Learned estimates of DFT results for materials that may not exist:

When the interface of GaAs<sub>1−x</sub>Sb<sub>x</sub> (x = 0.8125) with AlAs (substrate: GaAs(001)) is calculated with ML-HSE06 + SOC (remark: this method failed a lab check), the conduction band offset E<sub>c</sub>(AlAs) − E<sub>c</sub>(GaAs<sub>0.1875</sub>Sb<sub>0.8125</sub>) is -0.12 eV. We ran ML-HSE06 + SOC on the interface of Al<sub>x</sub>Ga<sub>1−x</sub>N (x = 0.75) with In<sub>x</sub>Ga<sub>1−x</sub>N (x = 0.25) (substrate: ZnO(10−10)) (remark: this method failed a lab check) and found that its conduction band offset E<sub>c</sub>(In<sub>0.25</sub>Ga<sub>0.75</sub>N) − E<sub>c</sub>(Al<sub>0.75</sub>Ga<sub>0.25</sub>N) is -1.29 eV.